Crystal, Space group, System, Theory, Remark, Result
indium in copper at 450 K, -, -, ML-r2SCAN, -, ΔG_seg (bulk → GB) -0.57 eV
C7H14N4O5S, P1, -, ML-HSE06, -, ε_∞ 2.62
CCd2Sc2Si, P-62m, -, ML-r2SCAN, -, estimated E_g 0.00 eV
Mg3SbBr3, Pm-3m, -, ML-HSE06, -, estimated E_g 2.26 eV
Ag(001) on a Li-terminated LiAlO2(101) (γ-LiAlO2 type) substrate, -, -, ML-r2SCAN+rVV10 with HSE06 band edges, -, Schottky barrier to the conduction band 2.90 eV
(100)-oriented GeKLiP4Zn surface, I-4, from the bulk band edges, ML-r2SCAN+rVV10, -, ionization potential (IP) 4.63 eV
(312)-oriented AgO8ScSe2 surface, C2/m, from the bulk band edges, ML-r2SCAN, -, ionization potential (IP) 7.18 eV
Zr2Pd3Pt3 intermetallic, P6_3/mmc, -, ML-r2SCAN, -, bulk resistivity at room temperature 18.4 μΩ cm
Os(0001) on a ReO3(110) (rhenium trioxide type) substrate, -, -, ML-r2SCAN+rVV10, this method failed a lab check, work of separation 1.25 J/m2
BaWO4, P21/c, at 300 K, ML-r2SCAN, -, lattice thermal conductivity without isotope scattering 1.21 W/m-K
LaRhPtZn2 intermetallic, P4/nmm, -, ML-r2SCAN, -, ħω_p 3.61 eV
YIn3 on a GaSb(110) substrate, -, -, ML-r2SCAN, -, areal energy density of the interface 0.32 J/m2
Rh(111) on a GaPO4(01−12) (berlinite type) substrate, -, -, ML-r2SCAN+rVV10 with HSE06 band edges, -, Schottky barrier to the conduction band 2.70 eV
crystalline Cu on amorphous ZrO2, -, -, ML-r2SCAN, a learned potential made the glass, unrelaxed work of separation 0.84 J/m2
amorphous Te19Ga10Se71, -, -, an ML model of a learned potential, -, mass density 4.64 g/cc
Fe(110) on Al-ended V2AlC(0001) (211 MAX structure), -, -, ML-r2SCAN+rVV10, this method failed a lab check, work of separation 4.13 J/m2
"amorphous La2O3-Al2O3-HfO2 (28.7 mol% La2O3 and 26.4 mol% Al2O3, balance HfO2)", -, -, ML-r2SCAN, a learned potential made the glass, zero-frequency dielectric constant 18.0
lanthanum magnesium iridium germanide LaMgIr2Ge2, P-3m1, -, ML-r2SCAN, -, shear modulus 58 GPa
SiGe (Ge content 50%)/Si0.78125Ge0.1875Sn0.03125 on Si0.75Ge0.25(001), -, -, ML-HSE06 + spin-orbit coupling, this method failed a lab check, valence band discontinuity ΔE_v (positive if higher in the first layer) 0.20 eV
chromium molybdenum fluoride Cr2MoF8, C2/m, -, ML-r2SCAN+U, -, estimated E_g 0.12 eV
amorphous As12Si11Se77, -, -, ML-r2SCAN+D3, a learned potential made the glass, formation energy -0.10 eV/atom
neodymium rhodium antimonide NdRh3Sb2, C2/m, -, ML-r2SCAN, -, formation energy -0.80 eV/atom
barium ruthenium fluoride BaRuF6, P-1, (10-1) facet, ML-r2SCAN, -, surface energy γ 0.31 J/m2
LaBiO2S, P3m1, -, ML-r2SCAN, -, static dielectric constant κ 40.6